Surrogate-model predictions

[ML-estimated HSE06] m-ZrO2, La on Zr's site next to Zn on Zr's site: equilibrium binding energy at the conduction band's bottom = 0.01 eV
[estimated HSE06] monoclinic HfO2, Cu interstitial and one Cu atom in an interstitial position side by side: complex binding energy with E_F at the host's own trapped hole's level = -1.6 eV
[estimated HSE06] α-Al2O3 (R-3c), nearest-neighbour pair of the Y_Al substitutional defect and a single Co interstitial: binding energy for E_F pinned at the valence band's top = -0.1 eV
[ML-estimated r2SCAN] hcp Ru, Sb_Ru with a neighbouring V_Ru: migration barrier = 2.43 eV